Surrogate-model predictions

SiTe2(0001) (P-3m1) grown on Cu3Au(110) (Pm-3m)
functional: surrogate r²SCAN+rVV10
work of separation per unit area: 1.44 J/m^2

P63/mmc Zr3Al3C5(0001) on P63/mmc Tm(10-10)
functional: surrogate r²SCAN+rVV10
work of separation per unit area: 3.12 J/m^2

Pt(100) (Fm-3m) grown on FeS2(100) (Pa-3)
functional: surrogate r²SCAN+rVV10
remark: this method failed a lab check: work of separation
work of separation per unit area: 2.81 J/m^2

Pnma ZrGe(001) on Pnma Ir2Si(001)
functional: surrogate r²SCAN+rVV10
work of separation per unit area: 3.32 J/m^2

TaO2(100) (P42/mnm) grown on Ti2O(10-10) (P-3m1)
functional: surrogate r²SCAN+rVV10
work of separation per unit area: 4.64 J/m^2

HoTe(100) (Fm-3m) grown on CrSb(10-10) (P63/mmc)
functional: surrogate r²SCAN+rVV10
work of separation per unit area: 0.92 J/m^2

TaB2(0001) (P6/mmm) grown on BN(0001) (P63/mmc)
functional: surrogate r²SCAN+rVV10
remark: this method failed a lab check: work of separation
work of separation per unit area: 0.51 J/m^2

YOF(0001) (R-3m) grown on RuP2(010) (Pnnm)
functional: surrogate r²SCAN+rVV10
work of separation per unit area: 0.41 J/m^2

HfMo2(110) (Fd-3m) grown on RbNdS2(10-14) (R-3m)
functional: surrogate r²SCAN+rVV10
remark: this method failed a lab check: work of separation
work of separation per unit area: 1.51 J/m^2

AuBr(001) (P42/ncm) grown on Sr4P2O(001) (I4/mmm)
functional: surrogate r²SCAN+rVV10
work of separation per unit area: 0.41 J/m^2

Ba2ZnSb2(110) (Ibam) grown on CuGaSe2(101) (I-42d)
functional: surrogate r²SCAN+rVV10
work of separation per unit area: 0.78 J/m^2

BaNb7O9(001) (P4/mmm) grown on TiAl(101) (P4/mmm)
functional: surrogate r²SCAN+rVV10
work of separation per unit area: 1.64 J/m^2

Fe2B(001) (I4/mcm) grown on Ca4As2O(001) (I4/mmm)
functional: surrogate r²SCAN+rVV10
remark: this method failed a lab check: work of separation
work of separation per unit area: 1.52 J/m^2

YVO4(100) (I41/amd) grown on GeSb2Te4(0001) (R-3m)
functional: surrogate r²SCAN+rVV10
work of separation per unit area: 0.31 J/m^2

P-6m2 TaN(10-10) on Fm-3m Rh2P(110)
functional: surrogate r²SCAN+rVV10
work of separation per unit area: 1.89 J/m^2

HfO2(101) (P42/nmc) grown on InN(0001)B (P63mc)
functional: surrogate r²SCAN+rVV10
work of separation per unit area: 2.63 J/m^2

La3TaO7(110) (Cmcm) grown on KAgO(110) (I4/mmm)
functional: surrogate r²SCAN+rVV10
work of separation per unit area: 0.88 J/m^2

Al(111) (Fm-3m) grown on BaMg2Sb2(0001) (P-3m1)
functional: surrogate r²SCAN+rVV10
remark: this method failed a lab check: work of separation
work of separation per unit area: 0.86 J/m^2

Pm-3m LuPd(110) on P6/mmm NbAu2(10-11)
functional: surrogate r²SCAN+rVV10
work of separation per unit area: 3.3 J/m^2

PrB6(111) (Pm-3m) grown on Ta5Si3(101) (I4/mcm)
functional: surrogate r²SCAN+rVV10
work of separation per unit area: 3.22 J/m^2

Pm-3m SrTl(111) on Pm-3m NiAl(110)
functional: surrogate r²SCAN+rVV10
work of separation per unit area: 1.73 J/m^2

Pt3Te4(0001) (R-3m) grown on NiSi(001) (Pnma)
functional: surrogate r²SCAN+rVV10
work of separation per unit area: 1.11 J/m^2

Fm-3m KF(100) on Fm-3m BaSe(100)
functional: surrogate r²SCAN+rVV10
work of separation per unit area: 0.3 J/m^2

Fm-3m HfO2(111) on R-3m LiRhO2(10-14)
functional: surrogate r²SCAN+rVV10
work of separation per unit area: 1.53 J/m^2

SiTe2(0001) (P-3m1) grown on CaZnF4(112) (I41/a)
functional: surrogate r²SCAN+rVV10
remark: this method failed a lab check: work of separation
work of separation per unit area: 0.27 J/m^2

SrZrO3(110) (Pm-3m) grown on GeO2(110) (P42/mnm)
functional: surrogate r²SCAN+rVV10
work of separation per unit area: 1.17 J/m^2

MoO2(101) (P42/mnm) grown on NaBiO3(0001) (R-3)
functional: surrogate r²SCAN+rVV10
remark: this method failed a lab check: work of separation
work of separation per unit area: 2.48 J/m^2

ZrC(100) (Fm-3m) grown on Ca5P3O12F(11-20) (P63/m)
functional: surrogate r²SCAN+rVV10
remark: this method failed a lab check: work of separation
work of separation per unit area: 1.02 J/m^2

Fm-3m Co(111) on Pbcn MgNb2O6(100)
functional: surrogate r²SCAN+rVV10
remark: this method failed a lab check: work of separation
work of separation per unit area: 0.7 J/m^2

R-3 Ba2BiSbO6(0001) on C2/c BiVO4(11-1)
functional: surrogate r²SCAN+rVV10
work of separation per unit area: 0.89 J/m^2

Ac(100) (Fm-3m) grown on LaGa2(10-11) (P6/mmm)
functional: surrogate r²SCAN+rVV10
work of separation per unit area: 1.82 J/m^2

MgB7(010) (Imma) grown on MgAl2O4(110) (Fd-3m)
functional: surrogate r²SCAN+rVV10
work of separation per unit area: 2.02 J/m^2